(01-15)-oriented rhombohedral ZrSc<sub>4</sub>N<sub>2</sub> surface [R-3m, #166] by ML-r2SCAN => surface energy 1.38 J/m2